Estimates, from a fitted model

compound | ML-estimated atomic volume Ω [Å³/atom]
Nd2Sn5Pb, 27
Ba2ScFe2Te5S, 29
KGe2Br5 (space group I4/mcm), 31
Bi2S6O21, 13.3
LiZnH6N3, 8.8
Pr2RuAs2, 23
HoSmGa, 27
Sr2In5P5, 25
Mo2.06S2.7Te0.3, 18.2
YZnPb intermetallic, 24
Na2SbH5O6, 9.8
SiB2H12O4F6, 9.6
ytterbium germanide YbGe, 23
Ca5Si2MoO12, 13.2
InRe0.8Rh0.2, 18.1
manganese gallium fluoride MnGa2F8, 12.7